a-Co–Ga–P (63 at.% Co, 9 at.% Ga and 28 at.% P) | ML-DFT-r2SCAN (remark: a learned potential made the glass; the modulus is about 15% above a fully relaxed glass's) | elastic modulus (E): 166 GPa
TiCrPd₂₄ in R3̄m | ML-DFT-r2SCAN | free-carrier plasma frequency: 4.02 eV
Pd₂HfF₈ in C2/m | ML-DFT-HSE06 | optical permittivity ε_opt: 2.71
HfAlP in P4/nmm, (210) face | ML-DFT-r2SCAN | work function φ: 4.03 eV
TiAlN₂(001) [rock salt (100)] with a ScSe(100) overlayer | ML-r²SCAN+rVV10 (remark: this method failed a lab check) | W_sep: 1.22 J/m²
Bi₂Te₃ monolayer/RuAl(110) | ML-r²SCAN+rVV10 with HSE06 band edges (remark: this method failed a lab check) | n-type SBH: -0.53 eV
CaSiAs₂ in I4̄2d, V_Ca⁰, Ca-rich growth conditions | ML-DFT-r2SCAN | defect formation energy: 3.55 eV
LaNiGeN in P4/nmm | ML-DFT-r2SCAN | orientation-averaged linear expansion coefficient α(300 K): 10.3 ppm/K
Ag₂CdSnSeS₃ in Cm, Sr_Ag | ML-r²SCAN+rVV10 with HSE06 band edges (remark: further charges may be stable) | (+/0) thermodynamic transition level above the valence band edge: 1.09 eV
CuPd(110)/CaWO₄(001) | ML-r²SCAN+rVV10 with HSE06 band edges | n-type SBH: 1.49 eV
InSe(0001) [P6₃/mmc] covered by hexagonal NbN(101̄1) | ML-r²SCAN+rVV10 with HSE06 band edges (remark: this method failed a lab check) | n-type SBH: 0.56 eV
Sc₂TeP in Cmcm | ML-r²SCAN+rVV10 | formation energy: -1.56 eV atom⁻¹
Ba₃GeO(010) with a CaMoO₄(001) overlayer | ML-r²SCAN+rVV10 with HSE06 band edges | E_v(CaMoO₄) - E_v(Ba₃GeO): -4.55 eV
CrHf₄N₅ in R3̄m | ML-DFT-r2SCAN | free-carrier plasma frequency: 5.88 eV
Ba₂Sr₂CaMgO₆ in Pm, (102̄) face, from the bulk band edges | ML-DFT-HSE06 | E_vac − E_VBM: 4.12 eV
Cu₅As₈Pd₅ in R3̄m | ML-DFT-r2SCAN | estimated bandgap: 0.00 eV
Ca₂MgGa₉Co₄Sn₆ in P4/mmm | ML-DFT-r2SCAN | B_0: 77 GPa
InN(101̄0) with a MgO(100) overlayer | ML-r²SCAN+rVV10 with HSE06 band edges | E_v(MgO) - E_v(InN): -1.51 eV
BiO(NO3) in P21/c, (100) surface | ML-DFT-r2SCAN | E_vac − E_VBM: 7.94 eV
K₇Zn₄InS₈ in Pm | ML-DFT-r2SCAN | estimated bandgap: 2.37 eV
In4GaP5 in R-3m | ML-DFT-r2SCAN | orientation-averaged linear expansion coefficient α(300 K): 13.0 ppm/K
La₉CI₈N₃Cl₆ in P1̄ | ML-r²SCAN+rVV10 | hole effective mass m_p*: 7.1 m_e
Ta3Ti2BW10N8 in C2/m, (001) surface | ML-DFT-r2SCAN | work function φ: 4.09 eV
Zn₄RhPd₃ in Pmmm | ML-DFT-r2SCAN | formation energy: -0.55 eV atom⁻¹
melt-quenched amorphous Hf-K-Sc-O-N (cation ratio Hf:K:Sc = 62:34:4, N/(N+O) = 0.06) | ML-r²SCAN with HSE06's shift (remark: a learned potential made the glass; this method failed a lab check) | estimated Tauc bandgap E_g: 4.56 eV
melt-quenched amorphous Al-Si-O-N (cation ratio Al:Si = 63:37, N/(N+O) = 0.1) | an ML model of a learned potential | volumetric mass density: 2.71 g/cm³
ZrONH in C2/m, temperature: 300 | ML-r²SCAN+rVV10 | isotopically pure average lattice thermal conductivity at room temperature (r2SCAN, BTE): 11.5 W/(m·K)
SrLaAu₂Ge₄ in Amm2 | ML-DFT-r2SCAN | estimated bandgap: 0.00 eV
ZrPt/Al₂O₃ interface | ML-DFT-r2SCAN (remark: a learned potential made the glass; this method failed a lab check) | effective work function: 3.88 eV
MgNi₂Br₆ in C2/m | ML-r²SCAN+U+rVV10 | hole effective mass m_p*: 1.83 m_e
Nd₂BiO₂ in I4/mmm, migration of the O vacancy, path: the easiest | ML-r²SCAN on a learned potential's paths | diffusion energy barrier: 0.93 eV
Na₂LiNF₆ in P2₁/c | ML-r²SCAN+U (remark: without LO-TO splitting) | highest Γ-point phonon frequency: 921 cm-1